Machine-learning estimates, not calculations

compound & symmetry & case & theory & remark & result \\
\hline
AlN & - & substitutional Sn on the Al site neighboring substitutional Si on the Al site (Sn$_\text{Al}$–Si$_\text{Al}$) & ML-HSE06 & shallow levels aren't counted & (0/−2) charge transition level above the VBM 5.42 eV \\
monoclinic HfO$_2$ & - & substitutional Mo on the Hf site neighboring substitutional B on the Hf site (Mo$_\text{Hf}$–B$_\text{Hf}$) & ML-estimated HSE06 & shallow levels aren't counted & (+2/+1) charge transition level above the VBM 0.54 eV \\
θ-Al$_2$O$_3$ & - & Cr at an interstitial site neighboring substitutional Sc on the Al site (Cr$_\text{i}$–Sc$_\text{Al}$) & ML-estimated HSE06 & shallow levels aren't counted & (+2/+1) charge transition level above the VBM 2.56 eV \\
4H-SiC & P63mc & interstitial K next to interstitial N & ML-HSE06 & shallow levels aren't counted & (+2/+1) charge transition level above the VBM 0.47 eV \\
2H-MoS$_2$ & - & S monovacancy neighboring substitutional Si on the S site (V$_\text{S}$–Si$_\text{S}$) & ML-estimated HSE06 & shallow levels aren't counted & (−1/−2) charge transition level above the VBM 0.98 eV \\
C & Fd$\bar{3}$m & substitutional Sb neighboring substitutional As (Sb$_\text{C}$–As$_\text{C}$) & ML-HSE06 & shallow levels aren't counted & (+1/0) charge transition level above the VBM 3.8 eV \\
bixbyite In$_2$O$_3$ & - & K at an interstitial site neighboring substitutional Si on the O site (K$_\text{i}$–Si$_\text{O}$) & estimated HSE06 & shallow levels aren't counted & (+3/+1) charge transition level above the VBM 1.81 eV \\
alpha-quartz SiO$_2$ & - & substitutional Sc on the Si site neighboring substitutional Mg on the Si site (Sc$_\text{Si}$–Mg$_\text{Si}$) & surrogate HSE06 & shallow levels aren't counted & (+1/0) charge transition level above the VBM 0.46 eV \\